Machine-learning estimates, not calculations

With estimated r²SCAN+rVV10, we obtain for the cubic LaZn(110)/cubic HfRu(110) interface an ideal work of separation of 2.9 J/m².